Estimates for ideal, clean interfaces

a cubic ScB12(100)/orthorhombic ZnSiN2(010) junction was studied in ML-r2SCAN+rVV10 (remark: this method failed a lab check: work of separation), where its work of separation per unit area equals 3.67 J m⁻². Within ML-r2SCAN+rVV10, a β-Ta2N(10-10)/fcc Co(110) junction is found to have a work of separation per unit area of 3.93 J m⁻². Within ML-r2SCAN+rVV10, a tetragonal Sn(100)/hexagonal SrAg5(0001) junction is found to have a work of separation per unit area of 1.64 J m⁻². a trigonal IrGe4(10-11)/B2 VTc(110) junction was studied in ML-r2SCAN+rVV10, where its work of separation per unit area equals 3.49 J m⁻². a trigonal MgBe2N2(0001)/antifluorite Be2C(111) junction was studied in ML-r2SCAN+rVV10, where its work of separation per unit area equals 3.67 J m⁻². Within ML-r2SCAN+rVV10, Pm-3m NbO(100) on I4/mcm Zr2Si(101) is found to have a work of separation per unit area of 3.12 J m⁻². Within ML-r2SCAN+rVV10, a TiSi2(111) (Fddd)/L12 CuAu3(110) junction is found to have a work of separation per unit area of 2.65 J m⁻². Pm-3m MgAg(111) on P63mc CdS(10-10) was studied in ML-r2SCAN+rVV10 (remark: this method failed a lab check: work of separation), where its work of separation per unit area equals 1.22 J m⁻². Within ML-r2SCAN+rVV10, a tetragonal Nb5Si3(110)/trigonal AgScSe2(10-12) junction (remark: this method failed a lab check: work of separation) is found to have a work of separation per unit area of 2.34 J m⁻². Within ML-r2SCAN+rVV10, a cubic TaIr3(111)/cubic DyH2(111) junction is found to have a work of separation per unit area of 3.16 J m⁻². Within ML-r2SCAN+rVV10, a hexagonal Nd(0001)/CsCl-type NdCd(111) junction is found to have a work of separation per unit area of 1.88 J m⁻². F-43m ScNiBi(110) on P4/nmm BaHI(001) was studied in ML-r2SCAN+rVV10, where its work of separation per unit area equals 0.35 J m⁻².